All values below are estimates from a machine-learned model of what the named method would give, not calculations or measurements. Some random noise has been added.

In the estimated r2SCAN meta-GGA description of an extra palladium atom between lattice sites at the interface that Si (111) forms with LaSe (remark: an idealized interface), the segregation energy (dopant energy at the best interface site minus that inside the semiconductor) is about -1.4 eV.
According to estimated r2SCAN meta-GGA, the dopant segregation energy (best interface site relative to the semiconductor interior, negative if the interface is preferred) for a single niobium interstitial at the boundary between Ge (100) and a film of Lu5Si3 (remark: an idealized interface) equals about -2.22 eV.
Here the best-site segregation energy (interface minus semiconductor interior) for the N_Ge substitutional defect at the RhSi/Ge (100) interface (remark: an idealized interface) is given by estimated r2SCAN meta-GGA as -1.87 eV.
The estimated r2SCAN meta-GGA functional places the solute segregation energy (energy with the dopant at its preferred interface site less that with it in the semiconductor) for the Cl_i defect at the junction of Nb and Ge (100) (remark: an idealized interface) at -3.0 eV.
With estimated r2SCAN meta-GGA, the interfacial dopant segregation energy for the Ga_Ge substitutional defect at the MoSi2 (MoSi2 type)/Ge (110) interface (remark: an idealized interface) is -0.25 eV.
What does estimated r2SCAN meta-GGA give for the segregation energy of an interface between Ni2Ga3 and Si (110) containing a substitutional boron atom (remark: an idealized interface)? -0.83 eV.
The interfacial dopant segregation energy obtained with estimated r2SCAN meta-GGA for interstitial niobium where Ho0.7Si0.3O1.41N0.16 meets Ge (100) (remark: an idealized interface; a learned potential made the glass) is -7.51 eV.
The table lists the estimated r2SCAN meta-GGA segregation energy (best interface site versus semiconductor bulk, negative values favour pile-up) for a single hydrogen interstitial at the interface of Zn on Si (111) (remark: an idealized interface) as -0.7 eV.
